{"compound": "cubic HgSc2Se4", "space_group": "Fd-3m", "method": "ML-r2SCAN", "κL (avg., isotopically pure, 300 K, r2SCAN-BTE) [W/m-K]": 2.04}
{"compound": "Rb2O (111)/Ca3BiN (110)", "method": "ML-r²SCAN+rVV10", "remark": "this method failed a lab check", "W_sep [J/m²]": 0.89}
{"compound": "SbPd2Pt3S6", "space_group": "Pmn21", "method": "ML-r2SCAN", "remark": "without LO-TO splitting", "ω_max(Γ) [1/cm]": 398}
{"compound": "trigonal Ni4HgTe5", "space_group": "P3m1", "method": "ML-r2SCAN", "K0 [GPa]": 58}
{"compound": "monoclinic CsNaB10O14(OH)4", "space_group": "Pc", "method": "ML-r2SCAN", "mh* [m₀]": 15.0}
{"compound": "glassy Al0.56B0.27Zr0.14Sr0.03O1.555", "method": "ML-r²SCAN+rVV10", "remark": "a learned potential made the glass", "volumetric mass density [g/cm³]": 3.32}
{"compound": "glassy As9Si33Te58", "method": "ML-HSE06", "remark": "a learned potential made the glass", "predicted E_gap (excl. tail states) [eV]": 1.74}
{"compound": "In0.0625Ga0.9375As/In0.4375Al0.5Ga0.0625P interface on a (001) In0.25Al0.75P substrate", "method": "ML-HSE06 + spin-orbit coupling", "remark": "this method failed a lab check", "conduction-band edge of In0.4375Al0.5Ga0.0625P above that of In0.0625Ga0.9375As [eV]": 0.08}
{"compound": "orthorhombic Ta4Si3", "space_group": "Fmmm", "system": "(Si_Ta + Ta_Si) defect complex, charge: 0", "method": "ML-r2SCAN", "close anti-site pair energy [eV]": 4.08}
{"compound": "wolframite-structured InTaO4 (−111) with a Cu (111) overlayer", "method": "ML-r²SCAN+rVV10 with HSE06 band edges", "barrier height ΦBn [eV]": 2.09}
{"compound": "GaZrVF6", "space_group": "C2", "method": "ML-HSE06", "predicted band gap [eV]": 2.91}
{"compound": "monoclinic Cs5BiW4O16", "space_group": "C2/c", "system": "bismuth vacancy (V_Bi)", "method": "ML-r²SCAN with HSE06 band edges", "remark": "further charges may be stable", "trap level Et − Ev (0/−) [eV]": 1.75}
{"compound": "glassy Al0.53Ba0.47OxNy (N/(N+O) = 0.16)", "method": "ML-r2SCAN", "remark": "a learned potential made the glass", "total dielectric constant (electronic + ionic)": 13.2}
{"compound": "glassy Al0.55Si0.33P0.12O1.785", "method": "ML-r²SCAN+rVV10", "remark": "a learned potential made the glass", "ΔE_form [eV/atom]": -3.00}
{"compound": "tetragonal NpRh4Zn3", "space_group": "P4/mmm", "method": "ML-r2SCAN", "K0 [GPa]": 172}
{"compound": "glassy Se48Si34Te18", "method": "ML-r2SCAN", "remark": "a learned potential made the glass", "total dielectric constant (electronic + ionic)": 6.81}
{"compound": "cubic CaSiF6", "space_group": "Fm-3m", "method": "ML-HSE06", "high-frequency relative permittivity": 1.86}
{"compound": "amorphous Fe85Ca11Ga4", "method": "ML-r2SCAN", "remark": "a learned potential made the glass", "volumetric mass density [g/cm³]": 6.40}
{"compound": "a-La2Zn2O5/monolayer MoS2 stack", "method": "ML-r²SCAN with hybrid band edges", "remark": "a learned potential made the glass; this method failed a lab check", "electron barrier height [eV]": 2.67}
{"compound": "YZn–O-terminated diamond (001) interface", "method": "ML-r2SCAN", "interface energy per unit area [J/m²]": -6.33}
{"compound": "tetragonal La3HfZn12", "space_group": "P4/mmm", "method": "ML-r2SCAN", "predicted band gap [eV]": 0.00}
{"compound": "β-In0.25Ga1.75O3/β-AlIn0.25Ga0.75O3 on β-Ga2O3(−201)", "method": "an ML model of a dielectric-dependent hybrid + spin-orbit coupling", "remark": "this method failed a lab check", "valence-band edge of β-In0.25Ga1.75O3 above that of β-AlIn0.25Ga0.75O3 [eV]": 0.20}
{"compound": "MgSi2AsP2", "space_group": "Amm2", "system": "P vacancy", "method": "ML-HSE06", "remark": "further charges may be stable", "trap level Et − Ev (+/0) [eV]": 0.71}
{"compound": "AlNbO4 (001)/CaB2O4 (001) junction", "method": "ML-r²SCAN+rVV10 with HSE06 band edges", "valence-band edge of AlNbO4 above that of CaB2O4 [eV]": -0.27}